Estimated by a model fitted to DFT

F replacing an O atom paired with a Co atom at an interstitial site in monoclinic HfO2 (P21/c) was studied in ML-HSE06, where its pair binding energy (F_O(+1) + Co_i(0) → F_O–Co_i(+1)) equals 0.15 eV.
Substitutional F on the C sublattice paired with a Li_i interstitial in 4H-SiC was studied in estimated HSE06, where its binding energy associated with F_C(-1) + Li_i(+1) → F_C–Li_i(0) equals 2.2 eV.
Within estimated HSE06, a complex of Mn on the Ga site and N at a Ga site in wurtzite GaN is found to have a binding energy (positive if they attract) (Fermi level at the conduction band's bottom) of 0.32 eV.
Within estimated HSE06, an oxygen atom occupying a nitrogen site beside a La_Al substitution in wurtzite AlN is found to have an energy gain upon La_Al(0) + O_N(+1) → La_Al–O_N(+1) of 0.74 eV.